Machine-learning estimates, not calculations

With ML-estimated r2SCAN, we obtain for interstitial Sn in the 0 charge state in wurtzite GaN an energy barrier for diffusion (excluding formation) of 1.45 eV.
Calculations on migration of interstitial beryllium in BAs (F-43m) (zinc-blende, charge +2) with ML-estimated r2SCAN yield an energy barrier for diffusion (excluding formation) of 1.09 eV.
With ML-estimated HSE06, we obtain for the nearest-neighbour configuration of Te on the O sublattice and a single Ti atom replacing Hf in hafnon, HfSiO4 (remark: shallow levels aren't counted) a transition level above valence band (0/-1) of 3.95 eV.
With surrogate HSE06, we obtain for the Sb-on-Zr substitution as a nearest neighbour of one Sc atom in place of a host Zr atom in zircon, ZrSiO4 a complex binding energy for total charge -2 of -0.2 eV.